# Machine-learning estimates for materials that may not exist (not calculations)

We ran ML-r²SCAN+rVV10 on KCuAl2I8 (R-3) and found that its formation enthalpy is -0.83 eV per atom.

When Br48 Cu1 K23 Sb8 (P1, #1) is calculated with ML-HSEsol, the formation enthalpy is -1.37 eV per atom.